# Approximate values from a learned model for real and hypothetical materials (not calculations)

orthorhombic Cu9 Ga2 Ge1 Pd11 (No. 31)
functional: ML-r2SCAN
B/G: 3.4

orthorhombic La3 Rh1 Si3 (No. 63)
functional: ML-r2SCAN
B/G: 2.3

cubic Cu1 Ni1 Pt6 (No. 225)
functional: ML-r2SCAN
B/G: 2.9

Ba12In7GaAs16 (Ibam)
functional: ML-r²SCAN+rVV10
B/G: 1.9

monoclinic Al2 Ga1 Ni8 (No. 12)
functional: ML-r2SCAN
B/G: 2.7

orthorhombic As13 Co1 Cr9 Cs1 Mn3 (No. 47)
functional: ML-r2SCAN
B/G: 1.4

cubic C2 N6 Zr7 (No. 212)
functional: ML-r2SCAN
B/G: 1.4

Ni(BF4)2 (C2/c)
functional: ML-r²SCAN+rVV10
B/G: 1.6

SrPdO2 (P-3)
functional: ML-r2SCAN
B/G: 2.8

monoclinic Ca6 Mg2 V1 (No. 12)
functional: ML-r2SCAN
B/G: 1.9

monoclinic Co2 Sc3 Sn4 (No. 12)
functional: ML-r2SCAN
B/G: 2.0

cubic Au1 La1 Pd4 (No. 216)
functional: ML-r2SCAN
B/G: 3.1